Estimates, from a fitted model

For each compound: ML-estimated lattice constant a [Å]; ML-estimated Debye θ [kelvin]; ML-estimated enthalpy of formation [eV atom⁻¹]; ML-estimated Youngs modulus [GPa]
I4/mmm Fe₄Sn₈Yb, 7.6 272 -0.15 119
Pm3̄m Rh₃Yb, 3.94 278 -0.47 185
Pm3̄m Al₀.₉₂Zr₀.₀₈Ru, 3.39 475 -0.65 264
F4̄3m IrNd₄Pd, 11.4 168 -0.58 49.7
Fm3̄m Cu₀.₉₂Fe₀.₀₈, 7.1 335 0.06 140
R-3 FeIn(BO3)2, 5.35 596 -2.2 205
R3̄ GdI₆Na₃, 9.7 131 -1.5 17.0
P4/nmm MgMnSi, 3.90 458 -0.26 127
I4/mcm HfSi₃W₄, 7.8 414 -0.39 343
P6̄2m CaErIn, 7.9 227 -0.48 70
P6̄2m InIrTb, 7.6 214 -0.71 110
P6₃/m B₆Ba₁₃H₈N₁₂, 6.4 232 -1.0 50
P4/mbm Ge₂NiYb₂, 6.6 240 -0.75 102
R-3 LiBrF6, 6.5 256 -1.4 28.7
R3̄ MnO₁₃Se₆, 10.5 274 -1.0 46.7
Pm3̄m CFe₃Ga, 3.74 465 -0.07 247